Al₈As₇P (space group F4̄3m, #216), V_Al, optimal growth conditions for forming the defect by ML-r2SCAN with HSE06 band edges (remark: further charges may be stable) → E_form (EF at midgap) 3.16 eV
InS (space group R3m), Te on S's site, in the growth that favours it most by ML-r2SCAN+rVV10 with HSE06 band edges (remark: further charges may be stable) → E_form (EF at midgap) 0.12 eV
SnC (space group F-43m), Mn on C's site, in the growth that favours it most by ML-r2SCAN with HSE06 band edges (remark: further charges may be stable) → E_form (EF at midgap) 2.14 eV
arsenic(III) sulfide (As₂S₃) (space group C2/m, #12), O_S, optimal growth conditions for forming the defect by ML-r2SCAN+rVV10 with HSE06 band edges (remark: further charges may be stable) → E_form (EF at midgap) 0.50 eV